Compound & Symmetry & Theory & Mean lattice thermal conductivity with one isotope of each element at 300 K by the Boltzmann equation in r2SCAN [W/(m K)] \\
\hline
Al$_{2}$Te$_{3}$ & Pnma & ML-r²SCAN+rVV10 & 3.4 \\
In3ReSb3Se4S7 & Cmc21 & ML-r²SCAN+rVV10 & 1.18 \\